# Properties predicted by machine learning

Compound; Symmetry; Theory; Predicted band gap E_g [eV]
CsZn2NbTe4; C2; ML-HSE06; 0.9
UY2Li3Se6; C2/m, no. 12; ML-HSE06; 1.0
Co4Sb3As; I-4, no. 82; ML-HSE06; 0.0
C24H26N4Ni2O16; P-1, no. 2; ML-HSE06; 3.6
HgSbS2; C2/c, no. 15; ML-HSE06; 1.7
K2HfIn2N2O8; P4mm; ML-HSE06; 3.0
Tc2Cs3SbI4O8; I41/a, no. 88; ML-HSE06; 2.3
Sc3HfN4; C2/c; ML-HSE06; 0.0